Neural-network predictions for known or invented materials (not calculations).

Calculations on TiAl(101) on Ga2O3(11−20) (corundum structure) with ML-r2SCAN+rVV10 with HSE06 band edges yield an electron injection barrier of 0.19 eV.
With ML-HSE06 with spin–orbit coupling, we obtain for Al0.5Ga0.5As/Al0.5Ga0.5P on In0.5Al0.5P(001) (remark: this method failed a lab check) an Ev(first layer) - Ev(second layer) of 0.30 eV.
With ML-DFT-r2SCAN, we obtain for cadmium telluride (110) contacted by IrSn an interfacial energy γ of 0.79 J/m^2.
Calculations on amorphous Ge23In45Te32 with ML-r2SCAN+rVV10 (remark: a learned potential made the glass) yield an energy of formation ΔEf of -0.11 eV atom⁻¹.
Calculations on CsMg2FeCu4Mo2O14 in P-1 with ML-r2SCAN+U yield a heat of formation of -1.73 eV atom⁻¹.
Calculations on palladium(001) on a rock salt-type titanium carbide (110) substrate with ML-r2SCAN+rVV10 (remark: this method failed a lab check) yield a reversible work per unit area to separate the interface into two free surfaces of 4.54 J/m^2.
With ML-r2SCAN+rVV10 with HSE06 band edges, we obtain for rhombohedral strontium uranate (112̄0) contacted by cubic Mo₃Ga(110) (remark: this method failed a lab check) an electron injection barrier of 0.50 eV.
Calculations on the (11-1) surface of BaPt2Si9 in C2/c with ML-DFT-r2SCAN yield a work function of 4.01 eV.
Calculations on the (001) surface of K3Zn2Cl2F5 in I4/mmm (from the bulk band edges) with ML-DFT-r2SCAN yield an IP of 6.64 eV.
With ML-RPBE, we obtain for the (01-2) surface of Li3Mg6Zr9Cu2Pd12 in P1 a DFT-RPBE CO adsorption energy of -1.76 eV.
Calculations on glassy 88.3HfO₂–11.7Ga₂O₃ (mol%) with ML-r2SCAN with HSE06's shift (remark: a learned potential made the glass; this method failed a lab check) yield an estimated band gap energy by the Tauc method of 5.32 eV.
With ML-DFT-r2SCAN, we obtain for GeV₃OS₄(100) surface in P1̄ a work function of 4.99 eV.
With ML-DFT-r2SCAN, we obtain for Ga₂AsP(001) contacted by VNi₂ an interfacial energy γ of 0.74 J/m^2.
Calculations on cubic zirconium oxysulfide (110)/hexagonal beryllium oxide (101̄0) with ML-r2SCAN+rVV10 (remark: this method failed a lab check) yield a work per unit area to separate the interface into two free surfaces of 0.90 J/m^2.
With ML-DFT-r2SCAN, we obtain for the (011) surface of Li4HfAg2Sn2O9 in P-1 (from the bulk band edges) an IP of 5.37 eV.
With ML-HSE06 with spin–orbit coupling, we obtain for the Al₀.₇₅Ga₀.₂₅As₀.₅P₀.₅/In₀.₃₁₂₅Al₀.₆₈₇₅As₀.₈₁₂₅Sb₀.₁₈₇₅ heterojunction, strained to In₀.₀₆₂₅Ga₀.₉₃₇₅As (001) (remark: this method failed a lab check) an Ec(second layer) - Ec(first layer) of 0.22 eV.
With ML-DFT-r2SCAN, we obtain for PdAl31O48 in R3 an optical dielectric constant calculated with r2SCAN of 3.60.
Calculations on glassy 62.1SiO₂–14.9Na₂O–23HfO₂ (mol%) with ML-r2SCAN with HSE06's shift (remark: a learned potential made the glass; this method failed a lab check) yield an estimated band gap energy by the Tauc method of 6.23 eV.
With ML-DFT-r2SCAN, we obtain for a dilute Al solute in iridium (Ir) in Im3̄m an E_sol relative to the pure solute element of -1.78 eV.
Calculations on Al0.0625Ga0.9375P0.625Sb0.375/In0.4375Al0.3125Ga0.25P on GaAs(001) with ML-HSE06 with spin–orbit coupling (remark: this method failed a lab check) yield an Ev(first layer) - Ev(second layer) of 0.90 eV.
With ML-r2SCAN+rVV10 with HSE06 band edges, we obtain for 1L-ZrSe₂ on a titanium nitride (110) electrode (remark: this method failed a lab check) an electron injection barrier of 0.21 eV.
With ML-r2SCAN+rVV10 with HSE06 band edges, we obtain for aluminum(111) on a fluorite-type ceria(111) substrate an electron injection barrier of 0.74 eV.
With ML-r2SCAN+rVV10, we obtain for a (110)-oriented surface of zinc orthostannate (Zn₂SnO₄) in P4₁22 an E_surf of 1.42 J/m^2.
With ML-r2SCAN with HSE06's shift, we obtain for glassy Ca₂₉Ga₁₈S₃₄Te₁₉ (remark: a learned potential made the glass; this method failed a lab check) an estimated band gap energy by the Tauc method of 1.99 eV.